## ThCl4 (001)/HgF2 (110) heterostructure
ML-r2SCAN+rVV10 with HSE06 band edges results
ΔEv (ThCl4 relative to HgF2): 0.79 eV